Cr3FeB2 (Fmm2) | ML-r²SCAN | estimated bandgap energy 0.00 eV
WIrGe (Pnma, No. 62) | ML-r²SCAN | estimated bandgap energy 0.00 eV